compound; space group; theory; plasma frequency ωp [eV]
Al5Fe5Co3Ni2; P21/c; ML-r²SCAN; 4.46
MoTaAs2; Cm; ML-r²SCAN; 2.93
Au5Pt3Pd2Ag5Y5; F-43m; ML-r²SCAN; 3.79
Mg2AlAu; Cm; ML-r²SCAN; 5.93
Cu28FeSc14As36; I4/mmm; ML-r²SCAN; 3.06
Al2Nb5As; I4/mcm; ML-r²SCAN; 2.68
PtRe; P-6m2; ML-r²SCAN; 6.41
In3Au2Ga4; P-1; ML-r²SCAN; 6.25
AlRuNiFe; F-43m; ML-r²SCAN; 4.88
NiCuSn; P42/mmc; ML-r²SCAN; 6.29
YNi2Nb2; P4/mbm; ML-r²SCAN; 3.08
WSnNiSr; P-3m1; ML-r²SCAN; 3.15
MnCo2B2; Cmmm; ML-r²SCAN; 4.51
Nb4CrMn2Be6; P2/c; ML-r²SCAN; 2.03
Nb10In14Cu5Sn; Cmmm; ML-r²SCAN; 2.42
Zn2CuAlLa2; Ibam; ML-r²SCAN; 3.05
Ca2ZnAu2In3; Cm; ML-r²SCAN; 4.53
NiCuS2; Pmn21; ML-r²SCAN; 2.55
Cu2CoLa8; C2/m; ML-r²SCAN; 2.28
Ni6Mg3Te4S8; Cmcm; ML-r2SCAN+U; 1.70
Ti9Co2Ga; P4/mmm; ML-r²SCAN; 2.24
ordered Mg2Sn0.6Ge0.4Ir3; Pmmn; ML-r²SCAN; 4.66
InPtBa; P213; ML-r²SCAN; 3.10
ZnTm10Si8C4; P1; ML-r²SCAN; 2.07